Machine-learning estimates, not calculations

ML-r2SCAN predicts that I interstitial [+1] in MoS2 (bulk 2H) has an activation energy for migration of 0.67 eV.
surrogate r2SCAN gives interstitial Co diffusion in Si2N2O (Cmc21) (orthorhombic, charge +2) a migration barrier of 0.47 eV.
ML-predicted HSE06 gives a nearest-neighbor pair of interstitial fluorine and a S_O substitution in monoclinic ZrO2 (P21/c) a complex binding energy, S_O(+6) + F_i(0) → S_O–F_i(+6) of 1.59 eV.
estimated hybrid DFT (HSE06) predicts that a pair made of Ti substituting for Zn and a vanadium interstitial defect in zinc-blende ZnS has an E_b for (Ti_Zn–vanadium_i)[+] formed from Ti_Zn[0] + vanadium_i[+] (> 0 is attractive) of 0.67 eV.
surrogate HSE06 gives Li at a Si site next to N replacing a Si atom in c-Si (remark: shallow levels aren't counted) a transition level above valence band (+1/0) of 0.01 eV.
estimated HSE06 gives In on the Hf sublattice adjacent to Na at an interstitial site in monoclinic HfO2 (P21/c) a complex binding energy, In_Hf(-1) + Na_i(+1) → In_Hf–Na_i(0) of 0.51 eV.
ML-predicted HSE06 predicts that Ga on S's site next to O on S's site in 2H-WS2 (P63/mmc) (remark: shallow levels aren't counted) has a transition level for +1/0 relative to the VBM of 0.26 eV.
ML-estimated HSE06 predicts that a N interstitial beside Si in place of one O atom in C-type Y2O3 has a binding energy of the complex formed via Si_O(+4) + N_i(-1) → Si_O–N_i(+3) of 4.38 eV.